1. AlAs(110)/Ga2AsP(112) [zincblende (110)] stack: ML-r2SCAN+rVV10 with HSE06 band edges valence-band offset (AlAs minus Ga2AsP) -0.49 eV
2. Ca3SiO(110) with an Ag(111) overlayer, fit 3: ML-r2SCAN+rVV10 with HSE06 band edges (remark: this method failed a lab check) n-type Schottky barrier height 0.78 eV
3. tetragonal CdZn2BeTe4 (P-42m), neutral vacancy on the beryllium sublattice, Be-rich: ML-r2SCAN+rVV10 formation energy E_f 2.20 eV
4. NaY2PaS6 (R3): ML-r2SCAN+rVV10 formation energy -2.07 eV per atom
5. amorphous Ga15Ge4Sb8Se73: ML-r2SCAN (remark: a learned potential made the glass) static dielectric constant 13.6
6. crystalline Ta3Ni on amorphous Al2O3 with 4.5 O/nm² between them: ML-r2SCAN (remark: a learned potential made the glass) work of separation W_sep without relaxation 2.56 J/m2
7. tetragonal YZrSb (P4/nmm): ML-r2SCAN+rVV10 K0 89 GPa
8. orthorhombic Sr3PbSe4 (Cmmm), arsenic at the selenium position: an ML model of the study of a defect (r2SCAN+rVV10, against HSE06's band edges, with one trapped carrier's self-interaction removed) (remark: further charges may be stable) ΔEf of the defect at midgap under optimal growth conditions for its formation 0.74 eV
9. orthorhombic Ba2InGaO5 (Imma), fluorine at the oxygen position: an ML model of the study of a defect (r2SCAN+rVV10, against HSE06's band edges) (remark: further charges may be stable) ΔEf of the defect at midgap under optimal growth conditions for its formation -0.01 eV
10. orthorhombic Ho6Zr4Zn3Fe2S20 (Pnma): ML-r2SCAN and r2SCAN+rVV10 high-frequency relative permittivity 8.9
11. SrGeSiS4 (P21/m), (10-1) surface, from the bulk band edges: ML-HSE06 ionization energy 5.77 eV
12. monoclinic AgCdBeBS4 (Cm): ML-G0W0 with spin-orbit coupling predicted E_gap 3.31 eV